Surrogate-model predictions for possibly hypothetical materials.

Q: What does ML-r²SCAN+rVV10 with HSE06 band edges give for an AgAlTe2(110)/SnO2(101) heterostructure, coincidence cell 2?
A: The band offset VBM(AgAlTe2) − VBM(SnO2) is 2.59 eV.

Q: What does ML-r²SCAN+rVV10 with HSE06 band edges give for a Si(110)/ZrSiO4(100) heterostructure?
A: The band offset VBM(Si) − VBM(ZrSiO4) is 4.51 eV.

Q: What does ML-r²SCAN+rVV10 with HSE06 band edges give for I-4 ZnIn2Se4(001) on F-43m CdTe(110)?
A: The band offset VBM(ZnIn2Se4) − VBM(CdTe) is -0.32 eV.

Task: estimate the ML-r²SCAN+rVV10 with HSE06 band edges result for a WSe2(0001)/Te2O5(001) heterostructure, coincidence cell 2.
Answer: band offset VBM(WSe2) − VBM(Te2O5) 2.95 eV

Task: estimate the ML-r²SCAN+rVV10 with HSE06 band edges result for a PbBr2(001)/Ca2Ge(001) heterostructure.
Answer: band offset VBM(PbBr2) − VBM(Ca2Ge) -3.24 eV

Task: estimate the ML-r²SCAN+rVV10 with HSE06 band edges result for a SmSI(0001)/PbSe(110) heterostructure (remark: 4f levels left out).
Answer: band offset VBM(SmSI) − VBM(PbSe) -2.10 eV

Task: estimate the ML-r²SCAN+rVV10 with HSE06 band edges result for Pnnm InS(100) on Fm-3m BaO(100).
Answer: band offset VBM(InS) − VBM(BaO) -1.54 eV

Task: estimate the ML-r²SCAN+rVV10 with HSE06 band edges result for Pm-3m KTaO3(110) on F-43m ZnTe(110).
Answer: band offset VBM(KTaO3) − VBM(ZnTe) -3.21 eV

Q: What does ML-r²SCAN+rVV10 with HSE06 band edges give for a HfS2(0001)/AgAuF4(100) heterostructure?
A: The band offset VBM(HfS2) − VBM(AgAuF4) is 0.81 eV.

Q: What does ML-r²SCAN+rVV10 with HSE06 band edges give for a CaF2(111)/Ba2ZnAs2(010) heterostructure?
A: The band offset VBM(CaF2) − VBM(Ba2ZnAs2) is -6.63 eV.

Q: What does ML-r²SCAN+rVV10 with HSE06 band edges give for a tetragonal GeO2(100)/ZnCr2O4(100) heterostructure?
A: The band offset VBM(GeO2) − VBM(ZnCr2O4) is -1.08 eV.

Task: estimate the ML-r²SCAN+rVV10 with HSE06 band edges result for Pna21 CdP2(100) on P-3m1 CaMg2N2(0001).
Answer: band offset VBM(CdP2) − VBM(CaMg2N2) -0.05 eV

Q: What does ML-r²SCAN+rVV10 with HSE06 band edges give for a Si(100)/CsS(011) heterostructure?
A: The band offset VBM(Si) − VBM(CsS) is 0.47 eV.

Q: What does ML-r²SCAN+rVV10 with HSE06 band edges give for a ThOS(001)/PrBr3(11-20) heterostructure (remark: 4f levels left out)?
A: The band offset VBM(ThOS) − VBM(PrBr3) is 1.19 eV.

Q: What does ML-r²SCAN+rVV10 with HSE06 band edges give for an As2Te3(201)/GdInO3(10-10) heterostructure (remark: 4f levels left out)?
A: The band offset VBM(As2Te3) − VBM(GdInO3) is 1.63 eV.

Q: What does ML-r²SCAN+rVV10 with HSE06 band edges give for a ScF3(100)/ZnSnP2(100) heterostructure?
A: The band offset VBM(ScF3) − VBM(ZnSnP2) is -5.71 eV.

Task: estimate the ML-r²SCAN+rVV10 with HSE06 band edges result for a BaO(100)/InP(100) heterostructure, coincidence cell 2.
Answer: band offset VBM(BaO) − VBM(InP) -1.36 eV

Task: estimate the ML-r²SCAN+rVV10 with HSE06 band edges result for a Ba3In2O6(001)/WSe2(0001) heterostructure.
Answer: band offset VBM(Ba3In2O6) − VBM(WSe2) -0.30 eV

Task: estimate the ML-r²SCAN+rVV10 with HSE06 band edges result for a KGa3(110)/Si2N2O(110) heterostructure, coincidence cell 3.
Answer: band offset VBM(KGa3) − VBM(Si2N2O) 2.98 eV

Task: estimate the ML-r²SCAN+rVV10 with HSE06 band edges result for a NaCl(100)/SrF2(110) heterostructure.
Answer: band offset VBM(NaCl) − VBM(SrF2) 2.16 eV

Task: estimate the ML-r²SCAN+rVV10 with HSE06 band edges result for P21/c ZnAs2(100) on Pnma GeSe(001).
Answer: band offset VBM(ZnAs2) − VBM(GeSe) 0.21 eV

Task: estimate the ML-r²SCAN+rVV10 with HSE06 band edges result for a Lu2Ti2O7(110)/PbZrO3(100) heterostructure.
Answer: band offset VBM(Lu2Ti2O7) − VBM(PbZrO3) -1.66 eV

Q: What does ML-r²SCAN+rVV10 with HSE06 band edges give for a La2Zr2O7(110)/Ba2ZrS4(110) heterostructure?
A: The band offset VBM(La2Zr2O7) − VBM(Ba2ZrS4) is -1.40 eV.

Q: What does ML-r²SCAN+rVV10 with HSE06 band edges give for a ZnGa2O4(100)/InSb(110) heterostructure?
A: The band offset VBM(ZnGa2O4) − VBM(InSb) is -3.56 eV.

Q: What does ML-r²SCAN+rVV10 with HSE06 band edges give for a HfSiO4(100)/GaS(0001) heterostructure, coincidence cell 2?
A: The band offset VBM(HfSiO4) − VBM(GaS) is -2.97 eV.

Q: What does ML-r²SCAN+rVV10 with HSE06 band edges give for a GeS(001)/La2Zr2O7(110) heterostructure?
A: The band offset VBM(GeS) − VBM(La2Zr2O7) is 2.82 eV.

Q: What does ML-r²SCAN+rVV10 with HSE06 band edges give for a RuSi(110)/PbSe(110) heterostructure?
A: The band offset VBM(RuSi) − VBM(PbSe) is 0.38 eV.

Task: estimate the ML-r²SCAN+rVV10 with HSE06 band edges result for Fm-3m Mg2Ge(110) on R-3m RbTbSe2(0001) (remark: 4f levels left out).
Answer: band offset VBM(Mg2Ge) − VBM(RbTbSe2) -0.40 eV

Q: What does ML-r²SCAN+rVV10 with HSE06 band edges give for Fd-3m Ca2Ta2O7(110) on P41212 SiO2(001)?
A: The band offset VBM(Ca2Ta2O7) − VBM(SiO2) is 2.52 eV.

Q: What does ML-r²SCAN+rVV10 with HSE06 band edges give for a La2O2Te(103)/ZnGa2Te4(100) heterostructure?
A: The band offset VBM(La2O2Te) − VBM(ZnGa2Te4) is 0.89 eV.

Task: estimate the ML-r²SCAN+rVV10 with HSE06 band edges result for Fm-3m NaF(100) on P-42m AgIn5Se8(001).
Answer: band offset VBM(NaF) − VBM(AgIn5Se8) -2.85 eV

Q: What does ML-r²SCAN+rVV10 with HSE06 band edges give for Pca21 CoAsS(120) on Pn-3m Cu2O(110)?
A: The band offset VBM(CoAsS) − VBM(Cu2O) is -0.25 eV.